Formula & Symmetry & Functional & Vibrational free energy (200 K) [meV/atom] \\
\hline
tetragonal K$_{4}$Ru$_{2}$OF$_{10}$ & No. 139 & ML-r²SCAN+rVV10 & 28.6 \\